Surrogate-model predictions

| compound | method | remark | result |
|---|---|---|---|
| Ir(001) bonded to AlN(112̄0) (wurtzite type) | ML-estimated r²SCAN+rVV10 | this method failed its lab check | work of separation (WoS) 3.13 J/m2 |
| Ni₃N(101̄1) (P6₃22) deposited on Gd₂BiO₂(101) (I4/mmm) | ML-estimated r²SCAN+rVV10 | - | work of interfacial separation 2.23 J/m2 |
| La₂BiO₂(103) (I4/mmm) deposited on PtIn₂(110) (Fm3̄m) | ML-estimated r²SCAN+rVV10 | - | work of interfacial separation 1.12 J/m2 |
| NiSb(101̄0) (P6₃/mmc) deposited on CaCO₃(101̄1) (R3̄c) | ML-estimated r²SCAN+rVV10 | this method failed a lab check: work of separation | work of interfacial separation 0.27 J/m2 |
| I4/mcm Co2B(110) on Fm-3m Ir(111) | ML-estimated r²SCAN+rVV10 | - | work of interfacial separation 5.09 J/m2 |
| Cu3Au(111) on BaF2(111) (fluorite structure) | ML-estimated r²SCAN+rVV10 | this method failed a lab check: a work of adhesion's change between two substrates | work of separation (WoS) 0.5 J/m2 |
| Be(0001) (P6₃/mmc) deposited on PbSe(110) (Fm3̄m) | ML-estimated r²SCAN+rVV10 | this method failed a lab check: work of separation | work of interfacial separation 0.8 J/m2 |
| TiSe(101̄0) (P6₃/mmc) deposited on MoSi₂(001) (I4/mmm) | ML-estimated r²SCAN+rVV10 | - | work of interfacial separation 1.4 J/m2 |
| InBi(001) (P4/nmm) deposited on PdTe₂(0001) (P3̄m1) | ML-estimated r²SCAN+rVV10 | - | work of interfacial separation 0.47 J/m2 |
| SrMg(100) (Pm3̄m) deposited on ZrRu(111) (Pm3̄m) | ML-estimated r²SCAN+rVV10 | - | work of interfacial separation 3.39 J/m2 |
| MgAu(100) (Pm3̄m) deposited on W₅Si₃(110) (I4/mcm) | ML-estimated r²SCAN+rVV10 | - | work of interfacial separation 3.06 J/m2 |
| C(0001) (P6₃/mmc) deposited on BaAg₂(011) (Imma) | ML-estimated r²SCAN+rVV10 | - | work of interfacial separation 0.62 J/m2 |
| CuCl(100) (F4̄3m) deposited on LaN(100) (Fm3̄m) | ML-estimated r²SCAN+rVV10 | - | work of interfacial separation 1.46 J/m2 |
| Ni(100) (Fm3̄m) deposited on PdCu₃(100) (Pm3̄m) | ML-estimated r²SCAN+rVV10 | - | work of interfacial separation 3.72 J/m2 |
| ScSi(010) (Cmcm) deposited on InP(111)B (F4̄3m) | ML-estimated r²SCAN+rVV10 | this method failed a lab check: work of separation | work of interfacial separation 1.83 J/m2 |
| Fm-3m Pt(110) on P63/mmc RhTe(10-11) | ML-estimated r²SCAN+rVV10 | - | work of interfacial separation 2.98 J/m2 |
| C2/m TaAs2(20-1) on R-3m MgAl2Se4(0001) | ML-estimated r²SCAN+rVV10 | this method failed a lab check: work of separation | work of interfacial separation 0.27 J/m2 |
| NbBO₄(100) (I4₁/amd) deposited on ZnCN₂(110) (I4̄2d) | ML-estimated r²SCAN+rVV10 | - | work of interfacial separation 0.69 J/m2 |
| Pnma Sr2Ge(010) on Fddd RuGa2(001) | ML-estimated r²SCAN+rVV10 | - | work of interfacial separation 1.98 J/m2 |
| V₂B₃(010) (Cmcm) deposited on Nb₄N₅(001) (I4/m) | ML-estimated r²SCAN+rVV10 | - | work of interfacial separation 5.73 J/m2 |
| Sn(110) (I4₁/amd) deposited on MoP₂(021) (Cmc2₁) | ML-estimated r²SCAN+rVV10 | - | work of interfacial separation 1.72 J/m2 |
| V₃B₄(001) (Immm) deposited on Bi₄Se₃(0001) (R3̄m) | ML-estimated r²SCAN+rVV10 | - | work of interfacial separation 2.28 J/m2 |
| Ni₃Sn₄(100) (C2/m) deposited on Ir₂P(100) (Fm3̄m) | ML-estimated r²SCAN+rVV10 | - | work of interfacial separation 3.91 J/m2 |
| CaMoO₄(112) (I4₁/a) deposited on ZnCO₃(101̄4) (R3̄c) | ML-estimated r²SCAN+rVV10 | - | work of interfacial separation 0.62 J/m2 |
| OsAl₂(110) (I4/mmm) deposited on Ba₂BiSbO₆(011̄2) (R3̄) | ML-estimated r²SCAN+rVV10 | - | work of interfacial separation 1.12 J/m2 |
| AgMg(110) bonded to MgB-terminated MgB₂(101̄4) (aluminium diboride type) | ML-estimated r²SCAN+rVV10 | this method has passed no lab check, and failed one on pairs that react | work of separation (WoS) 1.94 J/m2 |
| BaSnO₃(110) (Pm3̄m) deposited on CaNb₂O₄(100) (Pbcm) | ML-estimated r²SCAN+rVV10 | - | work of interfacial separation 1.86 J/m2 |
| ScAlN₂(010) (Pmc2₁) [wurtzite (10-10)] deposited on AlF₃(0001) (R3̄c) | ML-estimated r²SCAN+rVV10 | - | work of interfacial separation 1.91 J/m2 |
| I41/amd Sn(100) on Fd-3m Co3O4(111) | ML-estimated r²SCAN+rVV10 | this method failed a lab check: work of separation | work of interfacial separation 2.14 J/m2 |
| Cr(111) (Im3̄m) deposited on CuAl(001) (C2/m) | ML-estimated r²SCAN+rVV10 | - | work of interfacial separation 3.28 J/m2 |
| Pm-3m AuZn(100) on P4/nmm LaSF(101) | ML-estimated r²SCAN+rVV10 | this method failed a lab check: work of separation | work of interfacial separation 1.01 J/m2 |
| Pt₂Si(112) (I4/mmm) deposited on Zr₂Si(211) (I4/mcm) | ML-estimated r²SCAN+rVV10 | - | work of interfacial separation 3.64 J/m2 |